Rough figures, taken from calculations and perturbed at random

Crystal  Space group  Case  Theory  Remark  Result
rock-salt MgO  -  substitutional Be on the Mg sublattice diffusing with a Mg vacancy in the -2 charge state  approximate r2SCAN  -  long-range migration barrier (in all three dimensions) 2.15 eV
Sc2O3  Ia-3  migration of interstitial Cu, bixbyite, charge +1  approximate HSE06  -  migration barrier (in all three dimensions) 0.04 eV
LaAlO3  R-3c  Zn atom at an interstitial site in charge state +2, rhombohedral  approximate r2SCAN  -  activation energy for migration (in all three dimensions) 0.98 eV
SiC  -  S on the Si site paired with a Si vacancy [+1], 3C, unpaired electrons: 1  approximate r2SCAN  -  migration energy (in all three dimensions) 5.71 eV
zinc-blende GaP  -  Pt interstitial, q = 0  approximate r2SCAN  -  diffusion barrier (in all three dimensions) 0.79 eV
SiO2  P3221  N_i with charge -1, α-quartz  approximate r2SCAN  The lowest form's or the saddle's largest moves, in the smaller cell and then in HSE06, add up to over 0.8 Å, so HSE06's value is less sure  migration barrier (in all three dimensions) 1.34 eV
ZrO2  -  N_i^-3, tetragonal  approximate r2SCAN  With this defect the whole of the smaller supercell can distort from the tetragonal structure, and fall in r2SCAN by 1.6 eV; The lowest form's or the saddle's largest moves, in the smaller cell and then in HSE06, add up to over 0.8 Å, so HSE06's value is less sure  migration enthalpy (in all three dimensions) 1.84 eV
In2O3  Ia-3  H migration by the interstitial mechanism, bixbyite, charge +1  approximate r2SCAN  -  migration enthalpy (in all three dimensions) 0.76 eV